ML estimates for materials that may not exist

When a tin substitutional on gallium (Sn_Ga) in monoclinic Sr2GaSiP (No. 11) is calculated with ML-r2SCAN+rVV10 with HSE06 band edges (remark: further charges may be stable), the (+/0) CTL above the VBM is 0.4 eV. We ran ML-DFT (r2SCAN) on B on Ge's site in Ge2As2O (Cmc21) (remark: further charges may be stable) and found that its (+/0) CTL above the VBM is 0.0 eV. When amorphous P0.54Hf0.34Zr0.12O2.27 is calculated with ML-r2SCAN with HSE06's shift (remark: a learned potential made the glass; this method failed a lab check), the estimated Tauc gap is 6.0 eV. When amorphous Sc0.58Si0.42O1.71 is calculated with ML-DFT (r2SCAN) (remark: a learned potential made the glass), the estimated E_gap (incl. tail states) is 4.3 eV.